* BaRh2Sb2 (P4/nmm, No. 129), interchange of one Ba atom and one Rh atom, charge: 0: ML-r2SCAN formation energy of a pair of neighbouring anti-site defects 4.42 eV
* PdPt2Y2(111) surface (P4/nmm, No. 129): an ML model of the study of adsorption in HSE06+D4 (starting from r²SCAN's structures) E_ads(S) from HSE06+D4 -2.42 eV
* ordered HgSe0.75S0.25 (R3m, No. 160): ML-PBEsol bulk modulus K 52 GPa
* Y2Ti4GeS5(010) surface (Cmmm, No. 65): ML-r2SCAN E_vac − EF 3.04 eV
* MgMoN2 (P6_3/mmc, No. 194), N vacancy defect (Vac_N): ML-HSE06 (remark: further charges may be stable) (1-/0) defect level above the top of the valence band 0.59 eV
* BaEr2Zr7Co8Sb7O47 (P-1, No. 2): ML-r²SCAN+U (remark: 4f levels left out) predicted energy band gap 1.40 eV
* Cr2Ni6Pt (C2/m): ML-r2SCAN shear modulus 96 GPa
* DyFeCo3Ga (P-62m, No. 189): ML-r2SCAN shear modulus 51 GPa
* RhZr2N (R3m), (11-20) surface: ML-r2SCAN surface energy σ 1.81 J/m²
* LiCa2Zn2P3 (P6_3/mmc, No. 194), Si at the P position (Si_P): ML-r²SCAN with HSE06 band edges (remark: further charges may be stable) (1-/0) defect level above the top of the valence band 0.10 eV
* barium monosilicide on zinc oxide (000-1): ML-r²SCAN with HSE06 band edges (remark: this method failed a lab check) n-type SBH 0.03 eV
* W3RhGa (P-4m2, No. 115): ML-r2SCAN shear modulus 127 GPa